A fitted model's guesses for materials that may not exist (not calculations):

the junction between PbZrO3 and KTa0.5Nb0.5O3 on a (001) Sr0.5Pb0.5ZrO3 substrate was studied in an ML model of a dielectric-dependent hybrid with spin–orbit coupling (remark: this method failed a lab check), where its valence band lineup (first layer measured from the second layer) equals 0.57 eV.

the junction between β-(Al0.75Ga0.25)2O3 and β-(Al0.375Ga0.625)2O3 on a (001) β-Ga2O3 substrate was studied in an ML model of a dielectric-dependent hybrid with spin–orbit coupling (remark: this method failed a lab check), where its valence band lineup (first layer measured from the second layer) equals -0.22 eV.

LaGa0.75In0.25O3/La0.5Bi0.5YO3 on Ca0.5Pb0.5HfO3(001) was studied in an ML model of a dielectric-dependent hybrid with spin–orbit coupling (remark: this method failed a lab check), where its valence band lineup (first layer measured from the second layer) equals -0.99 eV.

the junction between β-Ga2O3 and β-(Al0.125Ga0.875)2O3 on a (001) β-Al1.25In0.25Ga0.5O3 substrate was studied in an ML model of a dielectric-dependent hybrid with spin–orbit coupling (remark: this method failed a lab check), where its valence band lineup (first layer measured from the second layer) equals 0.00 eV.

the junction between SrHfO3 and BiSc0.25In0.75O3 on a (001) Ba0.5Ca0.5HfO3 substrate was studied in an ML model of a dielectric-dependent hybrid with spin–orbit coupling (remark: this method failed a lab check), where its valence band lineup (first layer measured from the second layer) equals -1.27 eV.

the junction between LaAlO3 and NaSbO3 on a (001) CaTiO3 substrate was studied in an ML model of a dielectric-dependent hybrid with spin–orbit coupling (remark: this method failed a lab check), where its valence band lineup (first layer measured from the second layer) equals 0.92 eV.

La0.5Bi0.5Al0.75Sc0.25O3/Ca0.5Pb0.5SnO3 on SrTiO3(001) was studied in an ML model of a dielectric-dependent hybrid with spin–orbit coupling (remark: this method failed a lab check), where its valence band lineup (first layer measured from the second layer) equals -0.52 eV.

the junction between CaZr0.25Sn0.75O3 and SrSnO3 on a (001) PbTiO3 substrate was studied in an ML model of a dielectric-dependent hybrid with spin–orbit coupling (remark: this method failed a lab check), where its valence band lineup (first layer measured from the second layer) equals 0.06 eV.

the junction between Ba0.5Ca0.5GeO3 and PbSnO3 on a (001) SrSnO3 substrate was studied in an ML model of a dielectric-dependent hybrid with spin–orbit coupling (remark: this method failed a lab check), where its valence band lineup (first layer measured from the second layer) equals -0.48 eV.

the junction between KTa0.25Nb0.75O3 and NaSbO3 on a (001) KNbO3 substrate was studied in an ML model of a dielectric-dependent hybrid with spin–orbit coupling (remark: this method failed a lab check), where its valence band lineup (first layer measured from the second layer) equals 0.52 eV.

Within an ML model of a dielectric-dependent hybrid with spin–orbit coupling, CaSnO3/K0.5Ag0.5Ta0.5Nb0.5O3 on La0.5Y0.5ScO3(001) (remark: this method failed a lab check) is found to have a valence band lineup (first layer measured from the second layer) of -1.01 eV.

the junction between β-(Al0.375Ga0.625)2O3 and β-(Al0.75In0.25)2O3 on a (010) β-In0.25Ga1.75O3 substrate was studied in an ML model of a dielectric-dependent hybrid with spin–orbit coupling (remark: this method failed a lab check), where its valence band lineup (first layer measured from the second layer) equals 0.28 eV.

the junction between β-(In0.125Ga0.875)2O3 and β-AlGaO3 on a (001) β-Al0.75In0.5Ga0.75O3 substrate was studied in an ML model of a dielectric-dependent hybrid with spin–orbit coupling (remark: this method failed a lab check), where its valence band lineup (first layer measured from the second layer) equals 0.07 eV.

Within an ML model of a dielectric-dependent hybrid with spin–orbit coupling, the junction between β-Ga2O3 and β-(Al0.75In0.25)2O3 on a (−201) β-In0.25Ga1.75O3 substrate (remark: this method failed a lab check) is found to have a valence band lineup (first layer measured from the second layer) of 0.14 eV.

Within an ML model of a dielectric-dependent hybrid with spin–orbit coupling, the junction between LaInO3 and Ba0.5Ca0.5HfO3 on a (001) SrTiO3 substrate (remark: this method failed a lab check) is found to have a valence band lineup (first layer measured from the second layer) of 0.72 eV.

Within an ML model of a dielectric-dependent hybrid with spin–orbit coupling, Ba0.5Sr0.5TiO3/K0.5Ag0.5TaO3 on YInO3(001) (remark: this method failed a lab check) is found to have a valence band lineup (first layer measured from the second layer) of 0.13 eV.